Machine-learning estimates, not calculations

Calculations on Ca on the Ga site paired with an I atom occupying a N site in wurtzite GaN with ML-predicted HSE06 yield a fixed-charge binding energy (q = +1) of 1.25 eV.

With ML-HSE06, we obtain for the H-on-C substitution as a nearest neighbour of the P_C substitutional defect in 4H-SiC a binding energy of the +2 complex of 0.27 eV.

With surrogate HSE06, we obtain for La at a Zr site next to Li replacing a Hf atom in Hf0.5Zr0.5O2 in hafnia's polar orthorhombic form, with Hf and Zr in alternate (001) planes a stabilization energy of the pair in La_Zr(0) + Li_Hf(0) → La_Zr–Li_Hf(0) of 1.48 eV.

With estimated HSE06, we obtain for a Co_i interstitial beside Si on the Al site in 2H-AlN a binding energy (positive if they attract) (Si_Al(-1) + Co_i(-1) → Si_Al–Co_i(-2)) of 1.22 eV.

Calculations on a vanadium interstitial defect paired with a substitutional Mg impurity at the Hf site in ferroelectric orthorhombic hafnium dioxide with surrogate HSE06 hybrid DFT yield a binding energy (isolated defects minus complex) for (Mg_{Hf}-vanadium_{i})⁴⁻ formed from Mg_{Hf}²⁻ + vanadium_{i}²⁻ of -0.3 eV.

With ML-HSE06, we obtain for the first-neighbour pair formed by an extra Cr atom between lattice sites and Be at a site normally held by B in BN [F-43m] a E_B (neutral) of 5.76 eV.

Calculations on the O_i defect in the first coordination shell of the In-on-La substitution in hexagonal La2O3 with estimated HSE06 yield a complex binding energy, In_La(0) + O_i(-2) → In_La–O_i(-2) of 0.53 eV.

With ML-HSE06, we obtain for a Ta_Ga substitution beside Mn at a Ga site in cubic GaAs a complex binding energy for total charge 0 of 0.52 eV.

With estimated HSE06, we obtain for the nearest-neighbour configuration of F on the O sublattice and the Li_Zr substitutional defect in baddeleyite (ZrO2) a binding energy for F_O(+1) + Li_Zr(0) → F_O–Li_Zr(+1) of 0.6 eV.

Calculations on the nearest-neighbour pair of a single Ni atom replacing Ge and the Ge vacancy in zinc-blende SiGe [F-43m] (an ordered alloy) with ML-predicted HSE06 yield a binding energy (positive if they attract) (Ni_Ge(-1) + v_Ge(0) → Ni_Ge–v_Ge(-1)) of 1.18 eV.

Calculations on the Te_Ge-Zn_Ge complex in germanium with ML-HSE06 yield a binding energy (positive if they attract) (between neutral defects) of 2.95 eV.

With ML-predicted HSE06, we obtain for a nearest-neighbor pair of an O_i interstitial and an O interstitial in zinc-blende GaP a binding energy with pair and constituents neutral of 0.47 eV.

Calculations on the 1NN complex of a single Sr atom replacing Si with one Re atom in place of a host Si atom in α-quartz SiO2 with estimated HSE06 yield a reaction energy gain for Re_Si(0) + Sr_Si(-2) → Re_Si–Sr_Si(-2) of 0.48 eV.

Calculations on the nearest-neighbour pair of an interstitial Cr atom and one Li atom in place of a host Be atom in wurtzite BeO with ML-HSE06 yield a binding energy with the Fermi level at mid-gap of 1.13 eV.

Calculations on Na at an interstitial site paired with one Ni atom in an interstitial position at nearest-neighbour distance in cubic BAs with surrogate HSE06 yield a binding energy evaluated at mid-gap of 0.13 eV.

Calculations on a single Ti atom replacing Zn immediately neighbouring one Ag atom in place of a host Zn atom in zincite (ZnO) with estimated HSE06 yield an association energy for Ag_Zn(-1) + Ti_Zn(+2) → Ag_Zn–Ti_Zn(+1) of 1.11 eV.